Surrogate-model predictions

When Li on W's site next to Ti on W's site in 2H-WSe2 (P63/mmc) is calculated with ML-HSE, the E_bind (energy released on pairing) for Li(W)^{-} + Ti(W)^{-} -> (Li(W)–Ti(W))^{2-} is 0.41 eV.

When the niobium-fluorine pair (Nb(Sc)–F(i)) in bixbyite scandium(III) oxide is calculated with ML-estimated HSE (remark: shallow levels aren't counted), the charge-state transition level (+/0) referenced to the VBM is 3.94 eV.

When the beryllium-tin pair (Be(Hf)–Sn(Hf)) in monoclinic hafnium dioxide is calculated with ML-estimated HSE, the E_bind (energy released on pairing) for Be(Hf)^{2-} + Sn(Hf)^{0} -> (Be(Hf)–Sn(Hf))^{2-} is 0.24 eV.

When the lithium-sodium pair (Li(i)–Na(i)) in wurtzite zinc monoxide is calculated with ML-HSE, the E_bind (energy released on pairing) for neutral defects is -0.35 eV.

We ran ML-predicted HSE on F on O's site next to Mg on Si's site in Si2N2O (Cmc21) and found that its E_bind (energy released on pairing) for p-type limit, E_F = E_v is 1.03 eV.

When the aluminum-bromine pair (Al(N)–Br(N)) in wurtzite aluminium nitride (P63mc, hexagonal) is calculated with ML-predicted HSE (remark: shallow levels aren't counted), the charge-state transition level (0/2-) referenced to the VBM is 5.07 eV.

When the iron-sodium pair (Fe(Ga)–Na(i)) in monoclinic gallia is calculated with estimated HSE, the E_bind (energy released on pairing) for Fe(Ga)^{-} + Na(i)^{+} -> (Fe(Ga)–Na(i))^{0} is 0.67 eV.

When the indium-lithium pair (In(Sn)–Li(i)) in rutile tin(IV) oxide is calculated with surrogate HSE, the E_bind (energy released on pairing) for n-type limit, E_F = E_c is 0.58 eV.

We ran surrogate HSE on La on Sr's site next to Sn on Sr's site in tetragonal SrTiO3 (I4/mcm) (remark: shallow levels aren't counted) and found that its charge-state transition level (3+/+) referenced to the VBM is 2.6 eV.

We ran ML-r²SCAN on Sb migration by the interstitial mechanism in ZnS (F-43m) (zinc-blende, charge 0) and found that its migration barrier is 0.71 eV.

When the scandium-tin pair (Sc(Si)–Sn(Si)) in β-trisilicon tetranitride is calculated with ML-HSE, the E_bind (energy released on pairing) for neutral defects is 0.05 eV.

When Br migration by the vacancy mechanism in GaP (F-43m) (zinc-blende, on P's site, paired with a vacancy of P, charge -1) is calculated with ML-estimated HSE, the migration barrier is 2.98 eV.

When the potassium-yttrium pair (K(Hf)–Y(Si)) in hafnon (hafnium(IV) silicate) is calculated with surrogate HSE, the E_bind (energy released on pairing) for K(Hf)^{-} + Y(Si)^{-} -> (K(Hf)–Y(Si))^{2-} is 0.57 eV.

We ran surrogate HSE on the germanium-manganese pair (Ge(Zr)–Mn(Zr)) in monoclinic zirconium oxide (remark: shallow levels aren't counted) and found that its charge-state transition level (+/0) referenced to the VBM is 1.16 eV.

We ran ML-estimated HSE on the chromium-hydrogen pair (Cr(i)–H(i)) in 4H-carborundum and found that its E_bind (energy released on pairing) for n-type limit, E_F = E_c is 0.68 eV.

We ran ML-HSE on the boron-carbon pair (B(Si)–C(i)) in alpha-quartz silicon(IV) oxide (remark: shallow levels aren't counted) and found that its charge-state transition level (-/3-) referenced to the VBM is 6.75 eV.

When the silver-germanium pair (Ag(Ga)–Ge(Ga)) in zinc-blende gallium monoarsenide is calculated with ML-HSE, the E_bind (energy released on pairing) for Ag(Ga)^{2-} + Ge(Ga)^{+} -> (Ag(Ga)–Ge(Ga))^{-} is 0.59 eV.

When the calcium-hafnium pair (Ca(W)–Hf(W)) in tungstenite (tungsten(IV) sulfide) (P63/mmc, hexagonal) is calculated with surrogate HSE (remark: shallow levels aren't counted), the charge-state transition level (-/2-) referenced to the VBM is 0.76 eV.

We ran ML-predicted HSE on the arsenic-iron pair (As(O)–Fe(Al)) in sapphire (aluminium oxide) (remark: shallow levels aren't counted) and found that its charge-state transition level (3+/2+) referenced to the VBM is 1.4 eV.

When the fluorine-sulfur pair (F(Se)–S(Se)) in zinc-blende ZnSe is calculated with ML-estimated HSE (remark: shallow levels aren't counted), the charge-state transition level (+/-) referenced to the VBM is 2.25 eV.

We ran ML-HSE on the chlorine-vacancy pair (Cl(O)–V(Be)) in wurtzite beryllium monoxide (remark: shallow levels aren't counted) and found that its charge-state transition level (+/0) under the CBM is 7.65 eV.

We ran estimated HSE on the tellurium-iron pair (Te(Si)–Fe(i)) in diamond cubic elemental silicon (remark: shallow levels aren't counted) and found that its charge-state transition level (2+/+) under the CBM is 0.58 eV.

When As migration by the vacancy mechanism in Cu (Fm-3m) (fcc, on Cu's site, paired with a vacancy of Cu) is calculated with ML-estimated r²SCAN, the migration barrier is 0.87 eV.

We ran surrogate HSE on the arsenic-hafnium pair (As(Ti)–Hf(Ti)) in rutile (titanium(IV) oxide) and found that its E_bind (energy released on pairing) for As(Ti)^{-} + Hf(Ti)^{0} -> (As(Ti)–Hf(Ti))^{-} is 0.05 eV.